Surrogate-model predictions

Compound, Theory, Remark, Work of separation [J/m²]
ZnSnP2 (110) [I-42d] covered by Zr5Si3 (10-10) [P63/mcm], ML-estimated r²SCAN+rVV10, this method failed a lab check: work of separation, 2.8
Pm-3m BaNbO3(110) on Pm-3m ScPt3(100), ML-estimated r²SCAN+rVV10, -, 2
Cu (001) bonded to baryte-structured BaSO4 (100), ML-estimated r²SCAN+rVV10, this method failed a lab check: a work of adhesion's change between two substrates, 0.6
Sn (100) bonded to SiO2 (001) (α-cristobalite type), ML-estimated r²SCAN+rVV10, this method failed a lab check: a work of adhesion's change between two substrates, 1.2
Pt6Si5 (001) [P21/m] covered by YGe3 (001) [Cmcm], ML-estimated r²SCAN+rVV10, -, 2.5
Ta2GaC (0001) [P63/mmc] covered by Hf (10-11) [P63/mmc], ML-estimated r²SCAN+rVV10, -, 4.5
TiN (001) bonded to ζ-Fe2N-structured W2C (101), ML-estimated r²SCAN+rVV10, "this method has passed no lab check, and failed one on pairs that react", 3.1
YAg (110) [Pm-3m] covered by Hf5Te4 (110) [I4/m], ML-estimated r²SCAN+rVV10, -, 1.5
HfSiS (001) [P4/nmm] covered by ScNi2 (111) [Fd-3m], ML-estimated r²SCAN+rVV10, -, 1.9
ZrTe5 (010) [Cmcm] covered by MnAs (10-10) [P63/mmc], ML-estimated r²SCAN+rVV10, -, 0.3
LaFeO3 (110) [Pnma] covered by CaSnO3 (0001) [R-3], ML-estimated r²SCAN+rVV10, -, 1.4
Fd-3m Pd13Te3(100) on Cmcm TaB(010), ML-estimated r²SCAN+rVV10, -, 5.5